Output of a DFT surrogate for possibly hypothetical materials (not simulated directly).

ML-HSE06+SOC predicts that the GaSb0.5625As0.4375/GaSb0.6875As0.3125 interface, coherently strained to (001)-oriented InP (remark: this method failed a lab check) has a valence-band offset (first layer minus the second layer) of -0.13 eV.

ML-r2SCAN+rVV10 gives Cs3ScS4 (Pnma) a K0 of 19.8 GPa.

ML-r2SCAN+rVV10 gives the (001) surface of Al2SnTe (I-42d) a surface energy of 0.79 J/m2.

ML-HSE06 gives K2SrMg(AsO4)2 (C2/c) a predicted energy gap of 5.84 eV.

ML-r2SCAN with HSE06 band edges predicts that Sm replacing Cu in CuO (P6_3mc) (remark: further charges may be stable; 4f levels left out) has an ε(+1/0) − Ev of 1.64 eV.

ML-r2SCAN+rVV10 with HSE06 band edges gives Cu replacing Be in HgBeTe2 (I-42d) (in the growth that favours it most) (remark: further charges may be stable) a defect formation energy at mid-gap of -0.14 eV.

ML-r2SCAN gives La4IrIn2 (C2/m) a plasma energy ħω_p of 2.57 eV.

ML-HSE06 predicts that amorphous Si58La40Al2 oxynitride with 23% N (remark: a learned potential made the glass) has a predicted bandgap energy with band tails included of 4.49 eV.

ML-r2SCAN gives ZrNb4Cr2Ge6 (Cc) a K0 of 145 GPa.

ML-r2SCAN+rVV10 predicts that the TiN(001)–Mg-terminated MgB2(0001) interface (remark: this method failed a lab check) has a W_sep of 1.53 J/m2.

ML-r2SCAN with hybrid band edges predicts that an a-La0.7Ga0.3O1.5/InGaAs2 gate stack (remark: a learned potential made the glass; this method failed a lab check) has a CBO (insulator minus the semiconductor) of 2.56 eV.

ML-r2SCAN+rVV10 predicts that amorphous Hf36La27Si21Ti16 oxide (remark: a learned potential made the glass) has an elastic modulus of 101 GPa.

ML-r2SCAN+rVV10 predicts that FeIn2Te3S (P1) has a K0 of 31.6 GPa.

ML-r2SCAN+rVV10 predicts that Pm-3m BaMoO3(111) on P-62m Pd2Si(10-10) (remark: this method failed a lab check) has a W_sep of 2.82 J/m2.

ML-r2SCAN gives WPt12Al3 (P4/mmm) a plasma energy ħω_p of 2.74 eV.

ML-r2SCAN gives Y4B3C4 (P-1) a plasma energy ħω_p of 2.95 eV.